Neural-network predictions for possibly hypothetical materials (not first-principles results)

With ML-r²SCAN, we obtain for the (100) face of rock-salt gadolinium monotelluride an isotropic surface stress f (tensile positive) of 1.2 N/m.
Calculations on orthorhombic MgSr$_2$As$_2$ in Cmc2$_1$ with ML-r2SCAN+rVV10 yield an average volume per atom of 28 Å3/atom.
With ML-r²SCAN, we obtain for monoclinic WScN$_3$ in C2/c an E$_{form}$ (SOC) of -1.1 eV per atom.
Calculations on orthorhombic Co$_2$Zr$_5$ in Ibam with ML-r²SCAN (remark: probably metallic, and in good metals electrons carry most of the heat) yield a minimum lattice contribution to the thermal conductivity of 0.72 W m-1 K-1.
Calculations on tetragonal Tl$_2$BaTe$_4$ in P4/nbm (at 300 K) with ML-r2SCAN+rVV10 yield a median free path ℓ of the phonons that carry heat of 18 nm.
Calculations on SrPd2Sn2 in C2/m with ML-r²SCAN yield an electrical resistivity times electron mean free path (ρ·λ) for transport along the best axis of 14 ×10⁻¹⁶ Ω m².
With ML-r²SCAN, we obtain for cubic BiK$_2$Cs in Fm$\bar{3}$m an isochoric specific heat capacity (298 K) of 0.24 J/(g K).
Calculations on CaO2 in Pa-3 (at 300 K) with ML-r²SCAN yield a phonon thermal conductivity of 11 W m-1 K-1.